Surrogate-model predictions

P63/mcm Ti5Si3(0001) on Fd-3m Bi2Ru2O7(111) was studied in ML-predicted r²SCAN+rVV10, where its work of separation per unit area equals 4.51 J/m2.

orthorhombic GeS(100) covered by cubic Cu(111) was studied in ML-predicted r²SCAN+rVV10 (remark: this method failed a lab check: work of separation), where its work of separation per unit area equals 1.17 J/m2.

P42/mnm MoO2(001) on Cmmm CdUO4(010) was studied in ML-predicted r²SCAN+rVV10 (remark: this method failed a lab check: work of separation), where its work of separation per unit area equals 1.54 J/m2.

P6/mmm AlB2(0001) on P63/mcm Sc5Ge3(10-10) was studied in ML-predicted r²SCAN+rVV10, where its work of separation per unit area equals 3.77 J/m2.

rhombohedral SrSn2As2(0001) covered by tetragonal NbPd3(101) was studied in ML-predicted r²SCAN+rVV10, where its work of separation per unit area equals 2.42 J/m2.

hexagonal Mg(10-10) covered by cubic Li(100) was studied in ML-predicted r²SCAN+rVV10, where its work of separation per unit area equals 1.1 J/m2.

Within ML-predicted r²SCAN+rVV10, orthorhombic LaAsTe(100) covered by hexagonal Ru(0001) (remark: this method failed a lab check: work of separation) is found to have a work of separation per unit area of 2.22 J/m2.

cubic V3Si(100) covered by cubic V3Ge(111) was studied in ML-predicted r²SCAN+rVV10, where its work of separation per unit area equals 4.53 J/m2.

C2/m Ni3Sn4(001) on Pm-3m BaNbO3(100) was studied in ML-predicted r²SCAN+rVV10, where its work of separation per unit area equals 1.63 J/m2.

orthorhombic K2PtS2(011) covered by hexagonal Ti3SiC2(0001) was studied in ML-predicted r²SCAN+rVV10 (remark: this method failed a lab check: work of separation), where its work of separation per unit area equals 2.23 J/m2.

tetragonal YPO4(110) covered by tetragonal Ta3B2(100) was studied in ML-predicted r²SCAN+rVV10 (remark: this method failed a lab check: work of separation), where its work of separation per unit area equals 1.31 J/m2.

Within ML-predicted r²SCAN+rVV10, Fm-3m Au(111) on Cmcm Hf3AlN(021) is found to have a work of separation per unit area of 3.91 J/m2.

Within ML-predicted r²SCAN+rVV10, cubic ScAuSn(110) covered by hexagonal Ru7B3(11-20) (remark: this method failed a lab check: work of separation) is found to have a work of separation per unit area of 3.81 J/m2.

Within ML-predicted r²SCAN+rVV10, orthorhombic NaMgF3(001) covered by orthorhombic Bi2Al4O9(010) is found to have a work of separation per unit area of 0.32 J/m2.

orthorhombic ZrGeTe4(010) covered by hexagonal TiB2(0001) was studied in ML-predicted r²SCAN+rVV10 (remark: this method failed a lab check: work of separation), where its work of separation per unit area equals 2.87 J/m2.

Within ML-predicted r²SCAN+rVV10, orthorhombic PtO2(010) covered by tetragonal HgCdTe2(100) [zincblende (110)] is found to have a work of separation per unit area of 1.53 J/m2.

Within ML-predicted r²SCAN+rVV10, cubic Mg2Sn(110) covered by cubic GaP(110) is found to have a work of separation per unit area of 0.84 J/m2.

rhombohedral Ni3S2(21-31) covered by hexagonal Lu(0001) was studied in ML-predicted r²SCAN+rVV10, where its work of separation per unit area equals 3.43 J/m2.

Within ML-predicted r²SCAN+rVV10, orthorhombic Bi2TeO5(100) covered by rhombohedral NaErS2(10-14) is found to have a work of separation per unit area of 0.65 J/m2.

Within ML-predicted r²SCAN+rVV10, tetragonal HfO2(100) covered by cubic LaN(100) is found to have a work of separation per unit area of 1.13 J/m2.

orthorhombic YCuS2(100) covered by cubic Ir3Ge7(100) was studied in ML-predicted r²SCAN+rVV10 (remark: this method failed a lab check: work of separation), where its work of separation per unit area equals 0.98 J/m2.

Within ML-predicted r²SCAN+rVV10, orthorhombic Bi2O2S(110) covered by cubic Au(111) (remark: this method failed a lab check: work of separation) is found to have a work of separation per unit area of 0.66 J/m2.

monoclinic La2Si2O7(001) covered by rhombohedral Ti5Al2C3(0001) was studied in ML-predicted r²SCAN+rVV10 (remark: this method failed a lab check: work of separation), where its work of separation per unit area equals 1.92 J/m2.

hexagonal Pd2Si(10-10) covered by cubic Mo(110) was studied in ML-predicted r²SCAN+rVV10, where its work of separation per unit area equals 4.23 J/m2.